{"compound": "LaZn2Sb2", "space_group": "P-3m1", "method": "ML-r2SCAN+rVV10", "incompressibility [GPa]": 60}
{"compound": "Ti30Mn3V4Si33", "space_group": "I41/acd", "method": "ML-DFT-r2SCAN", "incompressibility [GPa]": 157}
{"compound": "ScIr2Hf2", "space_group": "Cc", "method": "ML-DFT-r2SCAN", "incompressibility [GPa]": 159}
{"compound": "Th2Cu4Ga3", "space_group": "C2/m", "method": "ML-DFT-r2SCAN", "incompressibility [GPa]": 112}
{"compound": "K3Cr2Br9", "space_group": "P63/mmc", "method": "ML-r2SCAN+U+rVV10", "incompressibility [GPa]": 17}
{"compound": "Sn6SiO8", "space_group": "F-43m", "method": "ML-DFT-r2SCAN", "incompressibility [GPa]": 40}
{"compound": "Ce2AlSe4", "space_group": "P3m1", "method": "ML-DFT-r2SCAN", "incompressibility [GPa]": 31}
{"compound": "Pd8ReS15", "space_group": "Pmmm", "method": "ML-r2SCAN+rVV10", "incompressibility [GPa]": 76}